{"formula": "cubic TiN(100) covered by monoclinic Ni3Sn4(100)", "xc": "ML-r²SCAN+rVV10", "remark": "this method failed a lab check", "ideal work of separation (W_sep) [J/m²]": 2.0}
{"formula": "tetragonal La2O2Te(103) covered by NaCl-type NdS(100)", "xc": "ML-r²SCAN+rVV10", "remark": "this method failed a lab check", "ideal work of separation (W_sep) [J/m²]": 0.9}